Estimates from a network trained on simulations for real and hypothetical materials (not simulated directly):

Crystal & Space group & Case & Method & Remark & Result \\
\hline
SrRa2TeO6 & No. 148 & nitrogen substituting for oxygen (N(O)) & ML-r2SCAN with HSE06 band edges & further charges may be stable & (0/1+) level relative to the valence band maximum 1.4 eV \\
InIrCu2 & No. 123 & - & ML-r2SCAN meta-GGA & - & G 66 GPa \\
ZnAl4Hf2 & No. 123 & - & ML-r2SCAN meta-GGA & - & G 81 GPa \\
AlNaPH & No. 186 & - & ML-r2SCAN meta-GGA & - & estimated Eg 2.7 eV \\
SrCuSi & P21/c & Sr migration by the vacancy mechanism, path: the easiest & ML-r2SCAN on a learned potential's paths & - & activation barrier for hopping 0.8 eV \\
ScLi2IO6 & No. 146 & cerium substituting for scandium (Ce(Sc)) & ML-HSE06 hybrid DFT & further charges may be stable & (0/1+) level relative to the valence band maximum 2.9 eV \\
Y2C3Te & No. 12 & - & ML-r2SCAN meta-GGA & - & optical dielectric constant calculated with r2SCAN 7.6 \\
Au3Ag2Cs & No. 191 & - & ML-r2SCAN meta-GGA & - & G 23 GPa \\
Pa(110) (I4/mmm) on RbSmSe2(10-14) (R-3m), lattice match 2 & - & - & ML-r2SCAN+rVV10 with HSE06 band edges & this method failed a lab check; 4f levels left out & electron Schottky barrier 0.3 eV \\
a-Si14.2Ta13.8Y7.4O45.9N18.7 & - & - & ML-r2SCAN meta-GGA & a learned potential made the glass & energy of formation -2.5 eV/atom \\
(101) Ni2CdCaO4 surface & No. 121 & - & ML-r2SCAN meta-GGA & - & E_vac − E_VBM 4.0 eV \\
Si0.34375Ge0.65625/Si0.84375Ge0.15625 on Si0.875Sn0.125(001) & - & - & ML-HSE06+SOC & this method failed a lab check & conduction band offset (second layer relative to the first layer) -0.5 eV \\
a-S-Ge-Sb (36 at.% Ge and 17 at.% Sb, balance S) & - & - & ML-r2SCAN+rVV10 & a learned potential made the glass & formation energy E_f -0.1 eV/atom \\
MnTe & No. 194 & - & ML-PBEsol+U & without LO-TO splitting & highest phonon wavenumber at q = 0 (without LO–TO splitting) 175 cm⁻¹ \\
ZrTmKSe4 & No. 174 & - & ML-r2SCAN+rVV10 & - & electron effective mass m* 0.8 m0 \\
Rb2CoSnF6 & P-1 & - & ML-r2SCAN meta-GGA & - & formation energy per atom -2.6 eV/atom \\